{"formula": "BaF2", "sg": "Fm-3m", "case": "S on F's site", "xc": "ML-r2SCAN with HSE06 band edges", "remark": "further charges may be stable", "(+1/0) level relative to the valence band maximum [eV]": 3.56}
{"formula": "calcium aluminum phosphide (Ca3AlP3)", "sg": "Pnma, #62", "case": "Ti_Al", "xc": "ML-HSE06", "remark": "further charges may be stable", "(+1/0) level relative to the valence band maximum [eV]": 0.90}